Nb2VC2 (C2/m), (100) surface
functional: ML-DFT (PBEsol)
work function: 4.4 eV

alpha-hafnium tungstate
functional: ML-DFT (r2SCAN)
hole mass: 8 m_e